Machine-learning estimates, not calculations

Crystal, Method, Remark, Work of separation [J/m²]
bcc Cr(111) on a hexagonal PdTe(101̄0) substrate, surrogate r2SCAN+rVV10, -, 2.84
ε-GaSe(0001) on a cubic BAs(111)B substrate, surrogate r2SCAN+rVV10, -, 0.29
cubic Ir(111) on a tetragonal BiOCl(001) substrate, surrogate r2SCAN+rVV10, this method failed a lab check: work of separation, 0.48
hexagonal Hf(0001) on a palmierite-type Sr₃V₂O₈(011̄2) substrate, surrogate r2SCAN+rVV10, this method failed a lab check: work of separation, 1.79
P-3m1 Ni2In3(10-10) on Pm-3m YbHg(110), surrogate r2SCAN+rVV10, -, 2.33
orthorhombic CaCl₂(110) on a cubic BaZrO₃(110) substrate, surrogate r2SCAN+rVV10, -, 1.1
orthorhombic W₂C(101) on an orthorhombic PdGe(011) substrate, surrogate r2SCAN+rVV10, -, 3.76
Au(001) on SrVO3(110) (cubic perovskite structure), surrogate r2SCAN+rVV10, "this method has passed no lab check, and failed one on pairs that react", 0.85